All results below come from a machine-learned surrogate that estimates what the named method would give; none is a calculation or measurement. Some random noise has been added.

Our ML-predicted DFT (r2SCAN) estimate of the interface segregation energy (referenced to the dopant inside the semiconductor, negative if the best interface site attracts it) for an extra vanadium atom between lattice sites at the silicon(100) face beneath a layer of hafnium digermanide (remark: an idealized interface) is about -1.2 eV.
ML-predicted DFT (r2SCAN) | interstitial carbon at the Ti3Cu4 (relaxed from COD 1525233)/silicon(110) interface (remark: an idealized interface) | segregation energy (negative when the best interface site is more stable than a site inside the semiconductor) | -3.0 eV
For beryllium occupying one Si site at the interface of Rh2Si on SiGe(100) (remark: an idealized interface), the bulk-to-interface segregation energy expected from ML-predicted DFT (r2SCAN) is about -1.33 eV.
The ML-predicted DFT (r2SCAN) functional places the segregation energy (minimum dopant energy over interface sites minus its energy within the semiconductor) for a single palladium interstitial at the interface of silicon(100) with an overlayer of amorphous Sc0.9Hf0.1O1.55 (remark: an idealized interface; a learned potential made the glass) at -0.86 eV.
Within the ML-predicted DFT (r2SCAN) approximation, the segregation energy (dopant energy at the best interface site minus that inside the semiconductor) for the platinum monogermanide/silicon(111) interface with the Mo_i defect (remark: an idealized interface) takes the value about -2.2 eV.
ML-predicted DFT (r2SCAN) | one zirconium atom in an interstitial position at an interface site in the amorphous Al0.9Mg0.1O1.45/SiGe(100) stack (remark: an idealized interface; a learned potential made the glass) | segregation energy (minimum dopant energy over interface sites minus its energy within the semiconductor) | -3.5 eV
For reference, the ML-predicted DFT (r2SCAN) segregation energy (negative when the best interface site is more stable than a site inside the semiconductor) for an interstitial silver atom placed at the Sc3Si5-on-SiGe(110) interface (remark: an idealized interface) is -2.4 eV.
The ML-predicted DFT (r2SCAN) prediction for the segregation energy of phosphorus occupying one Si site at the junction of amorphous Hf2La2O7 and silicon(100) (remark: an idealized interface; a learned potential made the glass) is -0.8 eV.
